Output of a DFT surrogate for real and hypothetical materials

A neutral Sc vacancy in ScAl [Cmcm] (Sc-rich) was studied in ML-r2SCAN, where its defect formation enthalpy ΔHf equals 2.60 eV. Within ML-r2SCAN, a neutral Cu vacancy in Cu5Si3 [I4/mcm] (Cu-rich) is found to have a defect formation enthalpy ΔHf of 0.15 eV. A neutral O vacancy in Zn2Si3O8 [C2/m] (O-rich) was studied in ML-r2SCAN, where its defect formation enthalpy ΔHf equals 5.29 eV. A neutral vacant oxygen site (VO) in orthorhombic Ca2CrGaO5 [No. 46] (O-rich) was studied in ML-r2SCAN+U, where its defect formation enthalpy ΔHf equals 4.76 eV. Within ML-r2SCAN+rVV10, a neutral vacant sulfur site (VS) in monoclinic InP2S3Y6 [No. 12] (S-rich) is found to have a defect formation enthalpy ΔHf of 5.17 eV. A neutral vacant oxygen site (VO) in monoclinic AlBr2O [No. 4] (O-rich) was studied in ML-r2SCAN+rVV10, where its defect formation enthalpy ΔHf equals 3.71 eV. Within ML-r2SCAN, a neutral vacant platinum site (VPt) in tetragonal As2CaPt2 [No. 139] (Pt-rich) is found to have a defect formation enthalpy ΔHf of 0.09 eV. Within ML-r2SCAN, a neutral S vacancy in CaLuPS [Pmmn] (S-rich) is found to have a defect formation enthalpy ΔHf of 5.03 eV. A neutral vacant chlorine site (VCl) in tetragonal Cl5KSn2 [No. 140] (Cl-rich) was studied in ML-r2SCAN+rVV10, where its defect formation enthalpy ΔHf equals 3.27 eV. A neutral vacant nickel site (VNi) in tetragonal Na5Ni5P2Sn2 [No. 131] (Ni-rich) was studied in ML-r2SCAN, where its defect formation enthalpy ΔHf equals 0.56 eV. Within ML-r2SCAN, a neutral vacant cadmium site (VCd) in tetragonal CaCdF8Hg2 [No. 119] (Cd-rich) is found to have a defect formation enthalpy ΔHf of 8.89 eV. A neutral vacant vanadium site (Va_V) in hexagonal FeIr3PdSi4V3 [No. 187] (V-rich) was studied in ML-r2SCAN, where its defect formation enthalpy ΔHf equals 1.97 eV. Within ML-r2SCAN, a neutral vacant oxygen site (VO) in monoclinic CoHfO5Tl [No. 8] (O-rich) is found to have a defect formation enthalpy ΔHf of 1.63 eV. Within ML-r2SCAN+rVV10, a neutral In vacancy in ZnBeIn4S8 [F-43m] (In-rich) is found to have a defect formation enthalpy ΔHf of 4.83 eV. Within ML-r2SCAN, a neutral vacant indium site (VIn) in monoclinic Ag5InSr [No. 10] (In-rich) is found to have a defect formation enthalpy ΔHf of 1.22 eV. Within ML-r2SCAN, a neutral vacant rhodium site (VRh) in hexagonal RhSb3Ti5 [No. 193] (Rh-rich) is found to have a defect formation enthalpy ΔHf of 1.14 eV. Within ML-r2SCAN, a neutral vacant zinc site (VZn) in monoclinic Ga4SnZn2 [No. 12] (Zn-rich) is found to have a defect formation enthalpy ΔHf of 0.33 eV. A neutral vacant oxygen site (VO) in monoclinic Ag7Ni8O24 [No. 3] (O-rich) was studied in ML-r2SCAN, where its defect formation enthalpy ΔHf equals 0.32 eV. A neutral vacant oxygen site (VO) in triclinic C3La16O48Zr9 [No. 2] (O-rich) was studied in ML-r2SCAN, where its defect formation enthalpy ΔHf equals 4.24 eV. A neutral vacant lanthanum site (VLa) in monoclinic Ir4LaZn [No. 11] (La-rich) was studied in ML-r2SCAN, where its defect formation enthalpy ΔHf equals 4.95 eV. A neutral vacant niobium site (VNb) in orthorhombic C3Nb3Sb [No. 47] (Nb-rich) was studied in ML-r2SCAN, where its defect formation enthalpy ΔHf equals 2.68 eV. Within ML-r2SCAN+rVV10, a neutral vacant manganese site (VMn) in orthorhombic Ca2MnP2 [No. 72] (Mn-rich) is found to have a defect formation enthalpy ΔHf of 2.25 eV. Within ML-r2SCAN, a neutral Ag vacancy in CsAgS2 [C2/m] (Ag-rich) is found to have a defect formation enthalpy ΔHf of 0.84 eV. Within ML-HSE06, a neutral vacant oxygen site (VO) in tetragonal sodium orthosilicate (Na4SiO4) [No. 86] (O-rich) is found to have a defect formation enthalpy ΔHf of 5.67 eV. A neutral vacant vanadium site (Va_V) in tetragonal O3PbV [No. 87] (V-rich) was studied in ML-r2SCAN+U, where its defect formation enthalpy ΔHf equals 6.86 eV. Within ML-r2SCAN, a neutral vacant ruthenium site (VRu) in triclinic GeO14Ru2Y4 [No. 2] (Ru-rich) is found to have a defect formation enthalpy ΔHf of 7.30 eV. A neutral vacant tellurium site (VTe) in rhombohedral HPaSTe [No. 160] (Te-rich) was studied in ML-r2SCAN, where its defect formation enthalpy ΔHf equals 2.08 eV. Within ML-r2SCAN, a neutral O vacancy in Nb2AcO6 [P42/mnm] (O-rich) is found to have a defect formation enthalpy ΔHf of 5.99 eV. A neutral Al vacancy in CuHg2AlTe4 [P21] (Al-rich) was studied in ML-r2SCAN, where its defect formation enthalpy ΔHf equals 2.28 eV. A neutral vacant gallium site (VGa) in cubic As7Ga8Sb [No. 216] (Ga-rich) was studied in ML-r2SCAN, where its defect formation enthalpy ΔHf equals 2.89 eV. Within ML-r2SCAN, a neutral vacant selenium site (VSe) in orthorhombic Se3Sn2Zn [No. 62] (Se-rich) is found to have a defect formation enthalpy ΔHf of 2.44 eV. A neutral vacant hafnium site (VHf) in tetragonal HfP2Se3 [No. 107] (Hf-rich) was studied in ML-r2SCAN, where its defect formation enthalpy ΔHf equals 5.72 eV.